Output of a DFT surrogate for real and hypothetical materials:

When Tl2ZnI4 (#4) is calculated with ML-HSE06, the electronic permittivity is 4.78.

When ZnIn2SnN4 (Pna21) is calculated with ML-r²SCAN, the electronic permittivity by r2SCAN is 8.4.

We ran ML-r2SCANh on Nd3In5O12 (#230) and found that its electronic permittivity is 4.01.

We ran ML-HSE06 on CrCu(SeO3)2 (#15) and found that its electronic permittivity is 3.98.

When KYSe2 (#166) is calculated with ML-r2SCAN and r2SCAN+rVV10, the electronic permittivity is 5.00.

When AuBiSe2 (#166) is calculated with ML-HSE06, the electronic permittivity is 9.7.

We ran ML-HSE06, on the structure from r2SCAN+U on Ba7RaGe4O12 (#2) and found that its electronic permittivity is 4.03.

When Ca4O4(AsO4)Cl (Pmn21) is calculated with ML-r²SCAN, the electronic permittivity is 2.98.

We ran ML-r²SCAN on AcWO4Cl (#1) and found that its electronic permittivity is 3.52.

When ZnAl3ZrN5 (#160) is calculated with ML-HSE06, the electronic permittivity is 5.37.

We ran ML-r²SCAN on Ta2SiO7 (#4) and found that its electronic permittivity is 4.04.

We ran ML-r²SCAN on LaGaO3 (#7) and found that its electronic permittivity by r2SCAN is 4.26.

When LuCrO4 (#98) is calculated with ML-r2SCAN+U and HSE06, the electronic permittivity is 4.31.

We ran ML-HSE06 on C16H16O3 (#2) and found that its electronic permittivity is 2.84.

When Gd3ZnAlS7 (#173) is calculated with ML-HSE06, the electronic permittivity is 6.07.

When CsAlSi14S2 (#227) is calculated with ML-r2SCANh, the electronic permittivity is 9.7.

When YZnInTe3 (#11) is calculated with ML-r²SCAN, the electronic permittivity by r2SCAN is 9.7.

We ran ML-r2SCAN and r2SCAN+rVV10 on Ag2HfS3 (Cmce) and found that its electronic permittivity is 8.8.

When MgPdO2 (#53) is calculated with ML-r2SCAN and HSE06, the electronic permittivity is 5.06.

When Na2SO4-III is calculated with ML-r²SCAN, the electronic permittivity is 2.22.

When Zn2SnGeAs4 (#82) is calculated with ML-r²SCAN, the electronic permittivity is 13.6.

We ran ML-HSE06 on CuIrS2 (#166) and found that its electronic permittivity is 8.7.

We ran ML-r2SCANh on ZnAl2SnO6 (#166) and found that its electronic permittivity is 3.32.

When Mg2ZrO4 (C2/m) is calculated with ML-r²SCAN, the electronic permittivity is 3.29.

When Ga2H3Sb3O9 (Pnma) is calculated with ML-r²SCAN, the electronic permittivity by r2SCAN is 3.98.

When GaNb3N6 (Amm2) is calculated with ML-r²SCAN, the electronic permittivity is 10.7.

When BaSrIn2Se5 (Cc) is calculated with ML-r²SCAN, the electronic permittivity by r2SCAN is 6.08.

When Y3LaRu4O14 (#166) is calculated with ML-HSE06, the electronic permittivity is 6.25.

We ran ML-r2SCAN0 on Pt2TiO6 (#162) and found that its electronic permittivity is 7.29.

We ran ML-HSE06 on Cs5Ag2SeF15 (#19) and found that its electronic permittivity is 2.36.

When Na6TlGa12As15 (C2221) is calculated with ML-r2SCANh, the electronic permittivity is 10.4.

We ran ML-HSE06 on UI3Cl (#12) and found that its electronic permittivity is 4.38.